Rough figures, taken from calculations and perturbed at random

We ran approximate HSE06 on the 1NN complex of Ti at a site normally held by Al with one S atom in place of a host N atom in wurtzite AlN (space group P63mc) and found that its binding energy with pair and constituents neutral is 1.33 eV. When a C_O substitution next to a Ti atom occupying a Zr site in monoclinic ZrO2 is calculated with approximate HSE06 (remark: the host may rearrange around C_O(+4)), the fixed-charge binding energy (q = +4) is 1.12 eV. When the C_N-F_N complex in hexagonal GaN is calculated with approximate HSE06, the complex binding energy, C_N(-1) + F_N(0) → C_N–F_N(-1) is 0.39 eV. We ran approximate HSE06 on the C_O-La_Hf pair in monoclinic HfO2 and found that its complex binding energy for total charge +2 is 1.54 eV. When the Mg_Al-Mg_Al complex in θ-Al2O3 is calculated with approximate HSE06, the association energy for Mg_Al(-1) + Mg_Al(-1) → Mg_Al–Mg_Al(-2) is -1.09 eV. When a complex of C on the O site and a N atom occupying an O site in alpha-quartz SiO2 (space group P3221) is calculated with approximate HSE06, the pair binding energy (C_O(+1) + N_O(0) → C_O–N_O(+1)) is 4.86 eV. When the Mg_Hf-H_i pair in HfZrO4 (space group Pc) (an ordered alloy) is calculated with approximate HSE06, the binding energy for Mg_Hf(-2) + H_i(-1) → Mg_Hf–H_i(-3) is -0.45 eV. When a single Mg atom replacing Si immediately neighbouring one F atom in an interstitial position in 4H-SiC (space group P63mc) is calculated with approximate HSE06, the binding energy (positive if they attract) (between neutral defects) is 3.34 eV.